ML estimates for known or invented materials

With ML-r2SCAN+rVV10, we obtain for Pmn2₁ Te₂SO₇(010) covered by Im3̄m molybdenum(110) (remark: this method failed a lab check) a work of separation per unit area of 1.21 J/m2. Calculations on F4̄3m cadmium selenide (110) covered by Pm3̄m strontium zirconate (110) with ML-r2SCAN+rVV10 (remark: this method failed a lab check) yield a work of separation per unit area of 1.00 J/m2. Calculations on P63/mmc Dy(0001) on F-43m BN(110) with ML-r2SCAN+rVV10 (remark: this method failed a lab check) yield a work of separation per unit area of 2.53 J/m2. Calculations on P6₃/mmc vanadium aluminum carbide (0001) covered by Fm3̄m aluminum(100) with ML-r2SCAN+rVV10 (remark: this method failed a lab check) yield a work of separation per unit area of 4.40 J/m2. With ML-r2SCAN+rVV10, we obtain for P6₃/mmc CaIn₂P₂(0001) covered by I4₁md niobium arsenide (101) (remark: this method failed a lab check) a work of separation per unit area of 2.02 J/m2. With ML-r2SCAN+rVV10, we obtain for Fm3̄m zirconia(111) covered by Pm3̄m MgPd(110) (remark: this method failed a lab check) a work of separation per unit area of 1.04 J/m2. With ML-r2SCAN+rVV10, we obtain for I-4 Ni3P(110) on R-3m Bi(0001) (remark: this method failed a lab check) a work of separation per unit area of 1.16 J/m2. With ML-r2SCAN+rVV10, we obtain for Pnma platinum silicide (011) covered by Fm3̄m PtIn₂(111), lattice match 2 (remark: this method failed a lab check) a work of separation per unit area of 1.98 J/m2. Calculations on Fm-3m Ni(111) on P-3m1 CaMg2N2(0001), fit 2 with ML-r2SCAN+rVV10 (remark: this method failed a lab check) yield a work of separation per unit area of 1.47 J/m2. Calculations on P2/c gadolinium tantalate (001) covered by Cmcm scandium digermanide (001) with ML-r2SCAN+rVV10 (remark: this method failed a lab check) yield a work of separation per unit area of 1.09 J/m2. Calculations on Fm-3m KF(100) on P2/c ScNbO4(010) with ML-r2SCAN+rVV10 (remark: this method failed a lab check) yield a work of separation per unit area of 0.70 J/m2. With ML-r2SCAN+rVV10, we obtain for Pm-3m ThTe(110) on I4/mcm Cr5B3(101) (remark: this method failed a lab check) a work of separation per unit area of 3.12 J/m2. With ML-r2SCAN+rVV10, we obtain for Fdd2 Ba₃P₄(010) covered by Pmc2₁ InGaN₂(100) [wurtzite (11-20)] (remark: this method failed a lab check) a work of separation per unit area of 1.16 J/m2. With ML-r2SCAN+rVV10, we obtain for P6̄m2 niobium nitride (101̄0) covered by I4/mcm cesium azide (112) (remark: this method failed a lab check) a work of separation per unit area of 0.54 J/m2. With ML-r2SCAN+rVV10, we obtain for I4̄2d copper indium diselenide (110) covered by P2/c yttrium tantalate (001) (remark: this method failed a lab check) a work of separation per unit area of 0.62 J/m2. Calculations on Pnma molybdenum trioxide (100) covered by Fd3̄m silicon(111) with ML-r2SCAN+rVV10 (remark: this method failed a lab check) yield a work of separation per unit area of 1.97 J/m2. With ML-r2SCAN+rVV10, we obtain for I4/mmm Sr₂ZnN₂(001) covered by Fm3̄m strontium fluoride (110) (remark: this method failed a lab check) a work of separation per unit area of 0.89 J/m2. With ML-r2SCAN+rVV10, we obtain for R3̄c gallium oxide (011̄2) covered by Pnma dicobalt silicide (100) (remark: this method failed a lab check) a work of separation per unit area of 2.47 J/m2. Calculations on Fd3̄m lanthanum hafnate (110) covered by Cm InGa₃N₄(010) [wurtzite (11-20)] with ML-r2SCAN+rVV10 (remark: this method failed a lab check) yield a work of separation per unit area of 1.09 J/m2. Calculations on F4̄3m gallium phosphide (100) covered by Im3̄m sodium(100) with ML-r2SCAN+rVV10 (remark: this method failed a lab check) yield a work of separation per unit area of 1.26 J/m2. Calculations on P4/nmm tungsten trioxide (001) covered by I4/mmm NbGa₃(001) with ML-r2SCAN+rVV10 (remark: this method failed a lab check) yield a work of separation per unit area of 1.24 J/m2. With ML-r2SCAN+rVV10, we obtain for Cmcm Gd₃NbO₇(010) covered by R3̄m antimony(0001) (remark: this method failed a lab check) a work of separation per unit area of 0.41 J/m2. Calculations on I4/mmm calcium peroxide (001) covered by Fm3̄m palladium(111) with ML-r2SCAN+rVV10 (remark: this method failed a lab check) yield a work of separation per unit area of 1.27 J/m2. Calculations on Pbcn Mo2C(101) on I4/mmm NbPd3(001) with ML-r2SCAN+rVV10 (remark: this method failed a lab check) yield a work of separation per unit area of 4.71 J/m2.